Estimates from a network trained on simulations for known or invented materials (not simulated directly)

Compound	Symmetry	System	Theory	Remark	Result
Zr8C3N4	C2/m	-	ML-r²SCAN, quasi-harmonic to first order	-	mean linear thermal expansion at 300 K by r2SCAN 6.0 10⁻⁶/K
single-layer PtS2 contacted by Sn(101)	-	-	ML-r²SCAN+rVV10 with HSE06 band edges	this method failed a lab check	electron barrier 0.78 eV
silicon yttrium aluminum oxide glass (Si0.78Y0.11Al0.11O1.89)	-	-	ML-r²SCAN with HSE06's shift	a learned potential made the glass; this method failed a lab check	predicted Tauc gap 6.71 eV
Ca4Ir2Pd	R-3m	-	ML-r²SCAN, quasi-harmonic to first order	-	mean linear thermal expansion at 300 K by r2SCAN 13.0 10⁻⁶/K
Ba4Sr12LaAsO16	I4/m	-	ML-r²SCAN+rVV10	-	energy of formation -2.89 eV/atom
amorphous Al2O3 with a Sb3Ni overlayer	-	-	ML-r2SCAN meta-GGA	a learned potential made the glass; this method failed a lab check	effective work function 4.70 eV
orthorhombic MnFe2Sn3	Cmmm, orthorhombic	(130) surface plane	ML-r2SCAN meta-GGA	-	surface energy 1.10 J/m2
monoclinic MgGa2TeS6	C2/c, monoclinic	(10-2) surface plane	ML-r2SCAN meta-GGA	-	surface energy 0.30 J/m2
MgRh/ZnSe(001) Schottky junction	-	-	ML-r2SCAN meta-GGA	-	interface energy 0.08 J/m²
orthorhombic SrCdHg2Se4	Pna21, orthorhombic	-	ML-r2SCAN meta-GGA	-	bulk modulus 37.8 GPa
orthorhombic Ba3NbF11	Cmcm, orthorhombic	-	ML-r²SCAN+rVV10	-	predicted band gap 4.56 eV
amorphous SiO2/HfO2 with an oxide layer of 75% Gd and 25% Sm	-	-	ML-r2SCAN meta-GGA	a learned potential made the glass; this method failed a lab check; the HfO2 is largely crystalline	threshold shift -0.461 V
GeAsSe(001) covered by PbF2(110)	-	-	ML-r²SCAN+rVV10 with HSE06 band edges	-	valence offset (film less substrate) -1.09 eV
Pb3Mo on amorphous ZrO2	-	-	ML-r2SCAN meta-GGA	a learned potential made the glass	unrelaxed work of separation 0.33 J/m²
rhombohedral SrLaZn2In2FePt	R3m, rhombohedral	-	ML-r2SCAN meta-GGA	-	shear modulus 26.6 GPa
amorphous Ge85Pb15 oxide	-	-	ML-r2SCAN meta-GGA	a learned potential made the glass	static dielectric constant 8.1